# Surrogate-model predictions for known or invented materials (not first-principles results)

With ML-r2SCAN, we obtain for a single Co ↔ Fe site swap in L21 GaFeCo2 (charge: 0) a formation energy of a pair of neighbouring anti-site defects of 0.43 eV.

Calculations on a single Ti ↔ Fe site swap in Pd6Fe2Ti [Fmmm] (charge: 0) with ML-r2SCAN yield a formation energy of a pair of neighbouring anti-site defects of 0.02 eV.

With ML-r2SCAN, we obtain for Cu and Mg on each other's sites in Cu2MgSbS4 [Pmn21] (charge: 0) a formation energy of a pair of neighbouring anti-site defects of -0.04 eV.

With ML-r2SCAN, we obtain for a single Sc ↔ Si site swap in Sc3Si [Pm-3n] (charge: 0) a formation energy of a pair of neighbouring anti-site defects of 2.51 eV.

With ML-r2SCAN, we obtain for a single Li ↔ Zn site swap in ZnLiGe [P-6m2] (charge: 0) a formation energy of a pair of neighbouring anti-site defects of 0.40 eV.

Calculations on a single N ↔ O site swap in Nd2O2(CN2) (neodymium dioxymonocyanamide) [P-3m1] (charge: 0) with ML-r2SCAN yield a formation energy of a pair of neighbouring anti-site defects of 3.01 eV.

With ML-r2SCAN, we obtain for a single Mo ↔ Ta site swap in MoCuAlTa4 [P-31m] (charge: 0) a formation energy of a pair of neighbouring anti-site defects of -0.06 eV.

With ML-r2SCAN, we obtain for a single In ↔ Au site swap in InPdAu [P-62m] (charge: 0) a formation energy of a pair of neighbouring anti-site defects of 0.60 eV.